Machine-learning estimates, not calculations

ML-HSE06 predicts that S substituting for N and As on the N sublattice side by side in wurtzite AlN in P63mc has a binding energy, neutral complex from neutral partners of 0.08 eV.
ML-HSE06 predicts that a Li_Al substitution beside Ca replacing an Al atom in theta-Al2O3 has a binding energy (positive if they attract) (between neutral defects) of 1.41 eV.